Neural-network predictions for real and hypothetical materials:

| Crystal | Symmetry | Case | Method | Migration barrier [eV] |
|---|---|---|---|---|
| VFeB | Cmcm, #63 | interstitial B (B_i) diffusion, path: the easiest | ML-r2SCAN on a learned potential's paths | 1.6 |